Estimated by a model fitted to DFT

## monoclinic HfO2 in P21/c, Lu on Hf's site next to interstitial vanadium (V, which isn't a vacancy)
ML-DFT-HSE06 results
remark: shallow levels aren't counted
ε(+/0) − E<sub>v</sub>: 3.52 eV